Machine-learning estimates for known or invented materials (not first-principles results).

Calculations on BaMo2Cl6 (space group No. 162) with ML-r2SCAN+rVV10 yield a mass per unit volume of 3.5 g/cm³.
With ML-r2SCAN, we obtain for Co12Ni10SiB6 (space group No. 225) a mass per unit volume of 8.4 g/cm³.
With ML-r2SCAN+rVV10, we obtain for TaCoTe4 (space group No. 31) a mass per unit volume of 8.1 g/cm³.
With ML-HSE06, we obtain for Sc2GeO4F2 (space group No. 62) a mass per unit volume of 4.0 g/cm³.
Calculations on Ba11Nd3 (space group No. 71) with ML-r2SCAN yield a mass per unit volume of 4.1 g/cm³.
With ML-r2SCAN, we obtain for Pd4Zn9 (space group No. 121) a mass per unit volume of 9 g/cm³.
Calculations on SbO2H (space group Pnna) with ML-r2SCAN yield a mass per unit volume of 4.9 g/cm³.
With ML-r2SCAN, we obtain for La2Tm6NP6 (space group No. 225) a mass per unit volume of 7.4 g/cm³.